Cu(100) with a Mg2GeO4(110) overlayer, fit 4; ML-r2SCAN+rVV10; shortest interatomic distance across the interface: 1.94 Å
TaC(100) with an AlSb(100) overlayer; ML-r2SCAN+rVV10; shortest interatomic distance across the interface: 2.01 Å
I4/mmm Ba3In2O6(001) on Im-3m V(100); ML-r2SCAN+rVV10; shortest interatomic distance across the interface: 1.92 Å
Mg3Sb2(0001) with a ScVO4(110) overlayer; ML-r2SCAN+rVV10; shortest interatomic distance across the interface: 1.97 Å
TiNiSn(100) with a Mg(0001) overlayer; ML-r2SCAN+rVV10; shortest interatomic distance across the interface: 2.54 Å
In2O3(110) with an YSe(100) overlayer; ML-r2SCAN+rVV10; shortest interatomic distance across the interface: 2.05 Å
KBr(110) with a FeAl6(001) overlayer, fit 3; ML-r2SCAN+rVV10; shortest interatomic distance across the interface: 2.61 Å
GaP(111)B with a RbHoS2(0001) overlayer; ML-r2SCAN+rVV10; shortest interatomic distance across the interface: 2.41 Å
SrTiN2(001) with an ErSb(100) overlayer; ML-r2SCAN+rVV10; shortest interatomic distance across the interface: 2.35 Å
Imma BaAg2(112) on Fm-3m Co2MnSn(100); ML-r2SCAN+rVV10; shortest interatomic distance across the interface: 2.54 Å
PbSe(110) with a Li3TaO4(001) overlayer; ML-r2SCAN+rVV10; shortest interatomic distance across the interface: 2.50 Å
As2Se3(010) with a KO(110) overlayer; ML-r2SCAN+rVV10; shortest interatomic distance across the interface: 2.37 Å
SiSe2(110) with a Mg(0001) overlayer; ML-r2SCAN+rVV10; shortest interatomic distance across the interface: 2.77 Å
SrTiO3(100) with an Au(100) overlayer, fit 2; ML-r2SCAN+rVV10; shortest interatomic distance across the interface: 2.37 Å
P4/mmm NbRu(110) on Fm-3m MnSe(100); ML-r2SCAN+rVV10; shortest interatomic distance across the interface: 2.60 Å
MnTe(0001) with a MgPd(110) overlayer; ML-r2SCAN+rVV10; shortest interatomic distance across the interface: 2.65 Å
SrTl(100) with a Ni3Si(100) overlayer, fit 4; ML-r2SCAN+rVV10; shortest interatomic distance across the interface: 2.55 Å
SrTiO3(110) with a LiF(100) overlayer; ML-r2SCAN+rVV10; shortest interatomic distance across the interface: 1.93 Å
HfSiO4(101) with a ZnSe(110) overlayer; ML-r2SCAN+rVV10; shortest interatomic distance across the interface: 2.00 Å
ZnSe(100) with an AlAs(100) overlayer, fit 2; ML-r2SCAN+rVV10; shortest interatomic distance across the interface: 2.42 Å
Fm-3m Xe(111) on R-3m Bi2Se3(0001); ML-r2SCAN+rVV10; shortest interatomic distance across the interface: 3.89 Å
Mg3NF3(100) with a hexagonal CdSe(10-10) overlayer; ML-r2SCAN+rVV10; shortest interatomic distance across the interface: 2.35 Å
Nb3Te4(10-10) with a Zr3Al3C5(0001) overlayer; ML-r2SCAN+rVV10; shortest interatomic distance across the interface: 2.49 Å
BaMg2P2(10-11) with a Cs2PbCl6(110) overlayer; ML-r2SCAN+rVV10; shortest interatomic distance across the interface: 2.36 Å